Crystal & Symmetry & Case & Method & Formation energy [eV] \\
\hline
BaCaSi4Pt2 & No. 25 & V(Si)^0, Si-rich & ML-r2SCAN meta-GGA & 0.97 \\
Ga4SiGe3O12 & No. 96 & V(O)^0, O-rich & ML-r2SCAN meta-GGA & 3.99 \\
BaCa3Ni & No. 221 & V(Ni)^0, Ni-rich & ML-r2SCAN meta-GGA & 0.42 \\
SnBi2RuF14 & No. 86 & V(Ru)^0, Ru-rich & ML-r2SCAN meta-GGA & 8.98 \\
Lu3Zn9Ge8IrPt & P2/m & neutral Zn vacancy, Zn-rich & ML-r2SCAN meta-GGA & 0.23 \\
Ag2CuS2 & No. 71 & V(S)^0, S-rich & ML-r2SCAN meta-GGA & 1.16 \\
Ho5S7 & No. 12 & V(Ho)^0, Ho-rich & ML-r2SCAN meta-GGA & 2.97 \\
Ta3SiC2 & No. 194 & V(Si)^0, Si-rich & ML-r2SCAN meta-GGA & 0.46 \\
Cr2VS4 & No. 8 & Va(Cr)^0, Cr-rich & ML-r2SCAN meta-GGA & 2.29 \\
BaZnSn2 & No. 129 & V(Sn)^0, Sn-rich & ML-r2SCAN meta-GGA & 0.80 \\
ZnSc2O4 spinel & - & V(Zn)^0, Zn-rich & ML-r2SCAN meta-GGA & 6.90 \\
FeIr6Ga5 & No. 164 & V(Ir)^0, Ir-rich & ML-r2SCAN meta-GGA & -0.03 \\
C13H20BNO2 & P-1 & neutral O vacancy, O-rich & ML-r2SCAN meta-GGA & 3.63 \\
TiMn2C2 & No. 71 & V(C)^0, C-rich & ML-r2SCAN meta-GGA & 1.01 \\
Cs2Zr(GaO3)2 & No. 166 & V(O)^0, O-rich & ML-r2SCAN meta-GGA & 4.59 \\
MnTi2N2 & No. 129 & V(N)^0, N-rich & ML-r2SCAN meta-GGA & 2.50 \\
Ca2V2O7 & C2/c & neutral O vacancy, O-rich & ML-r²SCANh & 4.78 \\
TiGe & Pnma & neutral Ti vacancy, Ti-rich & ML-r2SCAN meta-GGA & 2.47 \\
Ti5ZnB3N2 & No. 63 & V(N)^0, N-rich & ML-r2SCAN meta-GGA & 4.11 \\
ScMo2O6 & No. 14 & V(O)^0, O-rich & ML-r2SCAN meta-GGA & 4.74 \\
NbFe3Al2 & C2/m & neutral Fe vacancy, Fe-rich & ML-r2SCAN meta-GGA & 0.95 \\
SrAu4GeP2 & P4/nmm & neutral Ge vacancy, Ge-rich & ML-r2SCAN meta-GGA & 0.34 \\
LiSn3Se6 & No. 12 & V(Se)^0, Se-rich & ML-r2SCAN meta-GGA & 1.03 \\
Ba5Tm2In4Te6Se8 & Imm2 & neutral In vacancy, In-rich & ML-r²SCAN+rVV10 & 2.89 \\